Machine-learning estimates, not calculations

Q: What does ML-predicted r2SCAN+rVV10 give for P6_3/mmc Hf3Al3C5(0001)/Pnma PtSi(011)?
A: The work of separation (WoS) is 2.9 J/m^2.

Q: What does ML-predicted r2SCAN+rVV10 give for Fm-3m Rh2P(110) on Pnma SrIn2O4(001) (remark: this method failed a lab check: work of separation)?
A: The work of separation (WoS) is 1.36 J/m^2.